Every entry in this file is a machine-learned estimate of what the listed functional would return, not a calculated or measured result. Some random noise has been added.

With exchange and correlation described by surrogate HSE06, the binding energy for one Hf atom in an interstitial position and substitutional P on the Si site on neighbouring sites in SiGe, ordered as zinc blende (the real alloy is random) (remark: all defects neutral) is about 0.69 eV.
Here the pair dissociation energy (energy needed to split the neutral pair into isolated neutral defects) for N at an interstitial site paired with Sr substituting for Ge at nearest-neighbour distance in Ge is given by surrogate HSE06 as 2.1 eV.
Surrogate HSE06 | a pair of adjacent defects in silicon comprising one W atom in an interstitial position and the Zr_i defect | neutral binding energy (referenced to the two isolated neutral defects, positive if pairing is favoured) | 0.8 eV
Note on the La_Ge substitutional defect paired with Ni occupying one Si site at nearest-neighbour distance in SiGe, ordered as zinc blende (the real alloy is random): binding energy (separated minus paired, all defects neutral) with surrogate HSE06 is about 2.0 eV.
The pair binding energy (neutral charge states, negative if unbound) for the 1NN complex of substitutional Y on the Si site with Sn substituting for Si in SiGe, ordered as zinc blende (the real alloy is random), according to surrogate HSE06, is 0.13 eV.
With exchange and correlation described by surrogate HSE06, the neutral binding energy (referenced to the two isolated neutral defects, positive if pairing is favoured) for a substitutional Sr atom as a nearest neighbour of a substitutional Hf atom in Si (Fd-3m) is 2.5 eV.
The surrogate HSE06 neutral binding energy (referenced to the two isolated neutral defects, positive if pairing is favoured) for SiGe containing one C atom in an interstitial position and one Hf atom in place of a host Ge atom as nearest neighbours is 2.24 eV.
At the surrogate HSE06 level, the neutral binding energy (referenced to the two isolated neutral defects, positive if pairing is favoured) for Ge (Fd-3m) with Al substituting for Ge sitting right next to the Al_Ge substitutional defect is 0.12 eV.
When the Al interstitial held at a vacancy with three N on neighbouring lattice sites in germanium (remark: all defects neutral) is treated with surrogate HSE06, the binding energy of the added interstitial is 4.2 eV.
For one Pd atom in an interstitial position bound to the vacancy-dopant cluster S2V in Si, surrogate HSE06 gives the interstitial trapping energy (energy before capture minus energy after, neutral charge states throughout) as about 2.9 eV.
For reference, the surrogate HSE06 neutral complex binding energy for an extra Na atom between lattice sites adjacent to As at a site normally held by Ge in SiGe, ordered as zinc blende (the real alloy is random) is 0.5 eV.
The surrogate HSE06 number for the binding energy (drop in energy from two distant neutral defects to one neutral pair) of one S atom in an interstitial position paired with interstitial Ag at nearest-neighbour distance in SiGe, ordered as zinc blende (the real alloy is random) is about 0.8 eV.
The interstitial binding energy (relative to the existing neutral cluster and a distant neutral interstitial, positive if bound) that surrogate HSE06 assigns to a dopant-vacancy complex of composition C4V in silicon with an extra Hf atom between lattice sites attached is 5.8 eV.
Next is the complex formed when an interstitial O atom joins a complex of one vacancy and one Ge on adjoining lattice sites in Si (Fd-3m), where surrogate HSE06 puts the incremental binding energy (separate cluster and interstitial minus the combined complex, all neutral) at 2.3 eV.
The surrogate HSE06 prediction for the total binding energy (energy released on assembling the neutral cluster from isolated neutral defects) of a vacant site bordered by three Bi and one Se in substitutional positions in silicon is 7.9 eV.
The value we adopt for the surrogate HSE06 binding energy of the 1NN complex of an interstitial Co atom with a single Na interstitial in silicon (remark: all defects neutral) is 1.07 eV.
In this work, the trap binding energy (last interstitial only, all species neutral, positive if trapped) for the vacancy-centred SbV cluster in silicon after capturing an interstitial N atom at the surrogate HSE06 level is 3.62 eV.
The surrogate HSE06 result for the binding energy of germanium with Be on the Ge sublattice sitting right next to the B-on-Ge substitution (remark: all defects neutral) is about -0.40 eV.
